InAg2Bi3S7 in P2_1/c, no. 14 / ML-r²SCAN / formation energy: -0.41 eV/atom
Ca5Sn2As6 in Pbam / ML-r²SCAN+rVV10 / formation energy: -1.04 eV/atom
Be2NbCu2Pd in R-3m, no. 166 / ML-r²SCAN / formation energy: -0.17 eV/atom
KBF4 in P2_1/c, no. 14 / ML-r²SCAN / formation energy: -3.26 eV/atom